Values estimated by a neural network.

1. α-MoB-type WB(110)/CoAl(110) interface: ML-r2SCAN+rVV10 (remark: this method failed a lab check) work of separation 3.82 J/m²
2. Ca2Ta2GeO8 (Cm), Li on Ca's site: ML-DD-RSH-CAM (remark: further charges may be stable) transition level above valence band (0/-1) 1.37 eV
3. Li2AgSb4F12 (Im-3): ML-DFT-r2SCAN (remark: without LO-TO splitting) highest zone-center phonon 543 cm-1
4. Y3WO7 (C2221): ML-DFT-HSE06 electronic permittivity 4.29
5. YCo$_{2}$Si (Pnma, No. 62): ML-DFT-r2SCAN formation energy -0.44 eV/atom
6. Al$_{8}$Ga$_{4}$O$_{17}$ (P-1, No. 2): ML-DFT-r2SCAN (remark: without LO-TO splitting) highest zone-center phonon 865 cm-1
7. interface of Ge with InAlP (In fraction 0.625) (substrate: GaAs(001)): ML-HSE06 + spin-orbit coupling (remark: this method failed a lab check) hole barrier from the first layer into the second 1.14 eV
8. Hf6Ga2C (P21/c), (011) surface: ML-DFT-r2SCAN surface energy 1.96 J/m2
9. Ca$_{2}$LaGa$_{3}$ZrTi$_{2}$O$_{14}$ (C2, No. 5): ML-DFT-HSE06 static dielectric constant 39.4
10. Sc$_{2}$Tc$_{3}$Cr (P6$_{3}$/mmc, No. 194): ML-DFT-r2SCAN resistivity at 300 K 51 μΩ cm
11. Ir alloyed with B (T = 500 K): ML-DFT-r2SCAN free energy of segregation to grain boundaries -1.69 eV
12. Al0.25Ga0.75As0.625Sb0.375/InAs0.0625P0.9375 on InAs(001): ML-HSE06 + spin-orbit coupling (remark: this method failed a lab check) electron barrier from the first layer into the second -0.17 eV
13. SrTl2AsPd7 (Fm-3m), (100) surface: ML-DFT-r2SCAN adsorption energy of O by r2SCAN 0.63 eV
14. Cu$_{3}$TaTeS$_{3}$ (R3m, No. 160): ML-DFT-HSE06 predicted band gap 2.41 eV
15. RbKBa4O5 (P2/m), (001) surface, from the bulk band edges: ML-DFT-HSE06 ionization potential 2.02 eV
16. Y$_{4}$Mg$_{8}$Te$_{9}$ (I-42m, No. 121): ML-DFT-r2SCAN predicted band gap 0.00 eV